Surrogate-model predictions for known or invented materials (not calculations).

| crystal | symmetry | theory | result |
|---|---|---|---|
| Ta4Mo3Dy2 | P2_1/c | ML-r2SCAN | ħω_p 2.48 eV |
| Ti3CSb2 | C2/c | ML-r2SCAN | r2SCAN plasma frequency 2.87 eV |
| Hf8CN4 | R-3m | ML-r2SCAN | ħω_p 3.16 eV |
| Pd9GaV8Sc2Ba | P3m1 | ML-r2SCAN | ħω_p 2.04 eV |
| Ga6FeTi | P4/mmm | ML-r2SCAN | ħω_p 3.59 eV |
| Au4W3Ta2 | I4mm | ML-r2SCAN, from the Fermi surface | average plasma frequency ω_p 3.96 eV |
| CaHfMg6Pt16 | Pmn21 | ML-r2SCAN | ħω_p 3.40 eV |
| Bi2Sb4Pd3S4 | R-3 | ML-r2SCAN | ħω_p 2.12 eV |
| SrPt | Pnma | ML-r2SCAN | r2SCAN plasma frequency 1.21 eV |
| Ga18Mn4Y3Sr3 | Immm | ML-r2SCAN | ħω_p 2.41 eV |
| InLa2SrN | P4/mmm | ML-r2SCAN+rVV10 | ħω_p 1.70 eV |
| SrRhPtZn | Pmmm | ML-r2SCAN | ħω_p 4.58 eV |
| AlTa4C2S | P-6m2 | ML-r2SCAN | ħω_p 4.98 eV |
| U4BaSbTe2 | R-3m | ML-r2SCAN | ħω_p 1.89 eV |
| Mg5Rh4Pt | P4/mmm | ML-r2SCAN | ħω_p 6.23 eV |
| Mn2Sm2C10N5 | P4/mmm | ML-r2SCAN | ħω_p 1.73 eV |